Estimated by a model fitted to DFT

crystal & symmetry & case & functional & complex binding energy for (Al$_{\mathrm{C}}$–O$_{\mathrm{i}}$)$^{+2}$ from Al$_{\mathrm{C}}^{+1}$ + O$_{\mathrm{i}}^{+1}$ (positive means attraction) [eV] \\
\hline
4H-SiC & P63mc & Al on C's site next to interstitial O & ML-estimated HSE06 & 2.16 \\